README: all listed values are machine-learned estimates of what the stated method would give and should not be cited as calculations or measurements. Some random noise has been added.

We report the estimated r2SCAN interfacial segregation energy for the Pt2Si (ThH2 type)/Si(110) interface with an interstitial Co atom (remark: an idealized interface) as -1.3 eV.
We consider Rh(111)/LaAlO3(10-14) (rhombohedral perovskite structure) with S at an areal density of 7.4 nm^-2 between film and substrate (remark: not checked against measurements), for which the estimated r2SCAN work of adhesion (energy per area to part the interface into relaxed surfaces, leaving the impurity where the energy is lower) is 0.09 J/m².
The best-site segregation energy that estimated r2SCAN assigns to S at a site normally held by Si at the interface of Ni3Ge on Si(110) (remark: an idealized interface) is -2.1 eV.
Estimated r2SCAN | Mo(110) on Sr-ended orthorhombic perovskite-type SrHfO3(101) with F at a dose of 9.0e14 cm^-2 where the two meet (remark: not checked against measurements) | relaxed work of separation (cost per unit area of detaching the film, with the impurity on the more favourable face) | about 0.7 J/m2
For a defect pair in hexagonal La2O3 with H occupying one O site next to the Mn interstitial (remark: all defects neutral), the pairwise binding energy expected from estimated HSE06 is about 3.1 eV.
If you need the pairing energy (isolated neutral defects minus neutral pair, positive if bound) for the B-on-La substitution and one vanadium atom in place of a host Al atom on neighbouring sites in LaAlO3, estimated HSE06 gives 0.2 eV.
Note that the estimated r2SCAN solute segregation energy (energy with the dopant at its preferred interface site less that with it in the semiconductor) for Zn at a site normally held by Ge at the plane of contact between PdSi and Ge(111) (remark: an idealized interface) is -1.2 eV.
The binding energy (neutral pair relative to its separate neutral parts, positive if bound) obtained with estimated HSE06 for a defect pair in rutile SnO2 with the Si_O substitutional defect next to one Ba atom in place of a host Sn atom is 3.6 eV.
The estimated HSE06 prediction for the association energy (energy released on pairing, with all species neutral) of a complex of Ru at an interstitial site and an extra Ni atom between lattice sites at nearest-neighbour separation in Sc2O3 is about 0.3 eV.
Using estimated HSE06, we find that the total binding energy (energy released on assembling the neutral cluster from isolated neutral defects) for the vacancy-dopant cluster Te2V in Si is 6.0 eV.
The estimated HSE06 value of the defect-pair binding energy for one Al atom in place of a host B atom directly beside S at an interstitial site in bulk hexagonal BN (remark: all defects neutral) is 1.84 eV.
For reference, the estimated r2SCAN segregation energy per atom (most stable interface position minus a position inside the semiconductor) for one S atom in an interstitial position at the plane of contact between Os (hcp) and Si(001) (remark: an idealized interface) is -2.01 eV.
The defect-defect binding energy that estimated HSE06 assigns to one H atom in an interstitial position as a nearest neighbour of one H atom in an interstitial position in SiGe, ordered as zinc blende (the real alloy is random) (remark: all defects neutral) is 2.11 eV.
Density functional theory with estimated r2SCAN puts the segregation energy (dopant energy at the best interface site minus that inside the semiconductor) for Ca on Si(001) with a single W interstitial at the interface (remark: an idealized interface) at -1.96 eV.
